Estimated by a model fitted to DFT

surrogate HSE run on monoclinic HfO2 (P21/c, #14), manganese–yttrium complex (Mn_i–Y_Hf) (remark: shallow levels aren't counted) finished: triple donor level (3+/2+) below Ec = 4 eV
ML-HSE run on 3C-SiC, tantalum–bismuth complex (Ta_C–Bi_Si) (remark: shallow levels aren't counted) finished: donor level (+/0) below Ec = 0.01 eV